Output of a DFT surrogate for materials that may not exist:

When Sr8CaP6 (space group R-3) is calculated with ML-r2SCAN+rVV10, the me* is 0.52 m₀.
When C12H10YBr3B2 (space group P-1) is calculated with ML-r2SCAN+rVV10, the me* is 4.5 m₀.
We ran ML-r2SCAN+U on monoclinic Ca3Mn5O4(BO3)4 (space group Pc) and found that its me* is 6.2 m₀.
We ran ML-r2SCAN+rVV10 on orthorhombic Rb6SiGe5Te4Se6 (space group I222) and found that its me* is 0.88 m₀.
When monoclinic Cu2As2O7 (space group C2/m) is calculated with ML-r²SCAN, the me* is 4.2 m₀.
We ran ML-r2SCAN+U on orthorhombic CsMgMoF6 (space group Imma) and found that its me* is 1.20 m₀.
When La2Cu2O5 (space group C2/m) is calculated with ML-r²SCAN, the me* is 3.4 m₀.
When monoclinic Ge3NiSi2O8 (space group P21/c) is calculated with ML-r2SCAN+U, the me* is 7.8 m₀.
We ran ML-r²SCAN on triclinic BaSbF7 (space group P-1) and found that its me* is 0.94 m₀.
When orthorhombic MgAs2O2(BO3) (space group Pbam) is calculated with ML-r2SCAN+U, the me* is 1.38 m₀.
We ran ML-r²SCAN on rhombohedral CaCdTi2O6 (space group R3) and found that its me* is 4.2 m₀.
When monoclinic La3Cr3Ga2As2O22 (space group Cc) is calculated with ML-r²SCAN, the me* is 22.0 m₀.
When orthorhombic PHF4 (space group Cmcm) is calculated with ML-r2SCAN+rVV10, the me* is 0.94 m₀.
When Na8Pu2Sc6S17 (space group I-42d) is calculated with ML-r²SCAN, the me* is 17.2 m₀.
When monoclinic Zn2HfF8 (space group C2/m) is calculated with ML-r2SCAN+rVV10, the me* is 0.56 m₀.
We ran ML-r2SCAN+rVV10 on Hg4ZnAs2Br4 (space group I-4) and found that its me* is 0.212 m₀.